{"compound": "Li16PdGe15", "space_group": "I-43m", "method": "ML-r2SCAN", "predicted band-gap energy [eV]": 0.10}
{"compound": "Ta4CuGe (tantalum copper germanide)", "space_group": "I422", "method": "ML-r2SCAN", "predicted band-gap energy [eV]": 0.00}
{"compound": "Gd2BiO5 (gadolinium bismuth oxide)", "space_group": "P4/n", "method": "ML-r2SCAN", "predicted band-gap energy [eV]": 0.35}
{"compound": "Sc2B2P", "space_group": "R-3m", "method": "ML-r2SCAN", "predicted band-gap energy [eV]": 0.00}